Task: estimate the ML-r2SCAN with HSE06 band edges result for ErPt3/6H-SiC (000-1) (remark: this method failed a lab check; 4f levels left out).
Answer: n-type SBH 0.96 eV

Task: estimate the ML-HSE06+SOC result for the Ga0.625Al0.375As–In0.3125Al0.6875As0.5625Sb0.4375 heterointerface on a (001) In0.125Al0.875Sb substrate (remark: this method failed a lab check).
Answer: barrier height for holes going from the first layer to the second layer 0.10 eV

Q: What does ML-r2SCAN+rVV10 give for bilayer TaTe4Cl (remark: this method failed a lab check)?
A: The W_sep is 0.308 J m-2.

Task: estimate the ML-r2SCAN result for NbLu3O7 (P-1) (remark: without LO-TO splitting).
Answer: maximum zone-center phonon frequency (no LO-TO splitting) 849 1/cm

Task: estimate the ML-r2SCAN result for TbOs4Ga12 (Immm) (remark: without LO-TO splitting).
Answer: maximum zone-center phonon frequency (no LO-TO splitting) 283 1/cm

Task: estimate the ML-r2SCAN result for the (001) surface of Ba16Te7SeO40 (P-1).
Answer: surface energy σ 0.65 J m-2

Task: estimate the ML-PBEsol result for Pt4NbHf2Y (Pmmn).
Answer: bulk modulus K 175 GPa

Q: What does ML-RPBE give for the (331) surface of Ni36TbLa2B18 (P-43m)?
A: The RPBE-calculated oxygen adsorption energy ΔE_O* is -1.06 eV.

Task: estimate the ML-r2SCAN with HSE06's shift result for amorphous Al53B39La8 oxynitride with 20% N (remark: a learned potential made the glass; this method failed a lab check).
Answer: predicted E_Tauc 5.49 eV

Task: estimate the ML-r2SCAN with hybrid band edges result for amorphous Ga0.9Y0.1O0.91N0.39 on a SiGe substrate (remark: a learned potential made the glass; this method failed a lab check).
Answer: barrier height for electrons going from the semiconductor to the insulator -0.10 eV

Task: estimate the ML-r2SCAN+rVV10 result for C5H5AuBrNTe (P-1).
Answer: predicted band gap 2.20 eV

Task: estimate the ML-r2SCAN result for a neutral vacant oxygen site in GaZn2SbO6 (R3) (in the oxygen-rich limit).
Answer: defect formation energy 3.81 eV